Rough figures, taken from calculations and perturbed at random.

The approximate r2SCAN (VASP, relaxed) n-SBH change for an amorphous Ti0.33(Si,Ge)0.67 contact on Si0.5Ge0.5 (sample 4) with the Ge atom at site 4 of layer 2 (coordinated to 1 Ti, 3 Ge and 1 Si) replaced by Sn is 0.10 eV.
Modelling Na as an interstitial at the interface of GaP on Si(001) (1.69×10¹⁴ per cm²) with approximate r2SCAN meta-GGA, one finds that the dopant segregation energy (interface minus Si bulk) is 0.02 eV.
Our approximate HSE06 hybrid DFT estimate of the migration energy barrier along the [0 0 1] direction for interstitial In (In_i) diffusion in rutile GeO2 (triply positive) (remark: In r2SCAN a form with the displaced host atom further from the guest, or the host further rearranged, lies up to 0.5 eV below the lowest compact form) is 0.71 eV.
Applied to the junction between AlxGa1−xN (x = 0.375) and GaN, pseudomorphic on ZnO(0001) (remark: this method failed a lab check: barrier for holes), approximate HSE06 with spin–orbit coupling gives the ΔE_v (Al0.375Ga0.625N relative to GaN) as -0.1 eV.
Approximate r2SCAN meta-GGA puts the metastable (-1/-2) thermodynamic transition level above the valence band edge for an O-on-N antisite (ON) in sinoite (N2OSi2) at 5.60 eV.
If you need the E_m (3D) for interstitial N (N_i) diffusion in rock-salt CTa, approximate r2SCAN meta-GGA gives about 1.08 eV.
The approximate r2SCAN+rVV10 work of separation per unit area for Fm-3m Rb2O(110) on F-43m GaP(110) is about 0.85 J/m².
Based on approximate r2SCAN meta-GGA, the highest saddle-point energy for solute jumps for diffusion of Ga-site Mg via Ga vacancies in zinc-blende GaSb (net charge -4) (remark: The guest and the vacancy have formal charges of one sign, so they may repel, and be kept together only by the definition; In r2SCAN a form with the empty site further from the guest, or the host further rearranged, lies up to 0.1 eV below the lowest compact form; The r2SCAN search in 128 sites also met a path whose top is at only about 1.6 eV) is estimated at 0.9 eV.
Going by approximate r2SCAN (Ansatz, on VASP's structure), the n-SBH change for As_Si in the film at the a-Ti0.50Si0.50/Si interface (sample 1, site 1, neighbors: 4 Ti, 1 Si) should be about -0.01 eV.
The approximate r2SCAN+rVV10 functional places the interface separation energy for Rh(001) deposited on Ga2O3(01−12) (corundum type) (remark: this method failed a lab check: a work of adhesion's change between two substrates) at 1.9 J/m².
The approximate HSE06 hybrid DFT number for the ΔE (substituting for Si in Si atomic layer 2, relative to the main interface site) of an interfacial P_Ge or P_Si defect in the Si0.5Ge0.5/Si(110) heterostructure (incorporated dose: 1.19x10^14 at/cm2) (remark: the alloy is an ordered stand-in) is about 0.0 eV.
As for the La–Si complex (LaHf–SiHf) in hafnon (HfO4Si), the complex binding energy (positive means attraction) for La_Hf^{-1} + Si_Hf^{+1} → (La_Hf–Si_Hf)^{0} with approximate r2SCAN meta-GGA comes out at about 1.13 eV.
The complex binding energy (positive means attraction) for Mg_Ga^{-1} + V_Ga^{-1} → (Mg_Ga–V_Ga)^{-2} that approximate HSE06 hybrid DFT assigns to the Mg–vacancy complex (MgGa–VGa) in zinc-blende GaP (F-43m, No. 216) (remark: Mg_Ga–v_Ga can rearrange into a lower defect; v_Ga can rearrange into a lower defect) is about -0.01 eV.
System: the Al–Ga complex (AlZn–GaZn) in wurtzite OZn; functional: approximate HSE06 hybrid DFT; complex binding energy (positive means attraction) for neutral pair from neutral constituents: about -0.68 eV.
Result for Sn substituting for Ge or Si at the interface of Ge grown on Si0.25Ge0.75(001) (incorporated dose: 0.79x10^14 at/cm2) (remark: the alloy is an ordered stand-in), approximate r2SCAN meta-GGA level, dopant segregation energy (interface minus Ge bulk): about 0.0 eV.
We report the approximate HSE06 hybrid DFT metastable (+6/+5) thermodynamic transition level below the conduction band edge for the S–W complex (SO–WHf) in monoclinic HfO2 (P2_1/c, No. 14) (remark: S_O–W_Hf(+6) may not be converged; the host may rearrange around S_O–W_Hf(+6); a level of S_O–W_Hf may be missing) as 3.93 eV.
